# A fitted model's guesses for materials that may not exist

Pr2HfS5 in Pnma, orthorhombic | ML-r²SCAN (remark: 4f levels left out) | estimated least direct gap with spin-orbit coupling 1.40 eV
Sr2Cu2GaAlO7 in Ima2, orthorhombic | ML-r²SCAN+U | minimum lattice thermal conductivity 1.30 W/(m K)
CaCrCoP2 in I-4m2, tetragonal | ML-r²SCAN | log moment slope with log volume 1.71
Sn2NpO5 in C2/c, monoclinic | ML-r²SCAN shifted to the HSE06 gap | onset of direct absorption at 1 per μm 2.61 eV
Ta3Ti4Ru15Pt8 in Cm | ML-r²SCAN | reflectance (550 nm) 62.7 %
orthorhombic InVO4(010)/cubic AlSb(111)B interface | ML-r²SCAN+rVV10 with HSE06 band edges | conduction offset (film less substrate) -0.01 eV
apatite-type Sr5V3O12Br | ML-r²SCAN | mean longitudinal polar phonon 39.3 meV
Ir7As in Fm-3m | ML-r²SCAN | spin polarisation of current 9 %
monoclinic TiS3(001) deposited on cubic NiSi2(111) | ML-r²SCAN+rVV10 | shortest distance across 2.40 Å
Rh4Zn2InSi in P4/mmm | ML-r²SCAN | rms Fermi velocity 8.4 ×10⁵ m/s
LiSc3Al6FePt3 in Immm, orthorhombic | ML-r²SCAN | interband ε2 (5 eV) 8.9
TlFe3SnIrS11 in P-62m, hexagonal | ML-r²SCAN | permittivity at 633 nm (ε2) 7.8
La2Ga6BAs in R-3m, rhombohedral | ML-r²SCAN | highest plasma frequency 3.28 eV
BaCaZrPuO6 in F-43m | ML-r²SCAN | elastic constant (C11) 272 GPa
C8H12BrIO3 in P1 | ML-r²SCAN+rVV10 | electron density of states mass 6.3 m_e
GaAsSb (43.75% Sb)/In0.3125Al0.5625Ga0.125N, pseudomorphic on Al0.5625Ga0.4375Sb(001) | ML-HSE06 + SOC | estimated second layer's gap 1.07 eV